Machine-learning estimates, not calculations

silicon carbide (P6_3mc), V_Si-mediated Ni_Si diffusion, 4H, 2- charge state
functional: ML-predicted HSE06 hybrid DFT
migration barrier: 3.51 eV